Rough figures, taken from calculations and perturbed at random

{"compound": "monoclinic HfO2", "space_group": "P21/c", "system": "C on O's site next to a vacancy of O", "method": "approximate HSE06", "remark": "at or just beyond a band edge in HSE06", "trap level Et − Ev (3-/2-) [eV]": 5.36}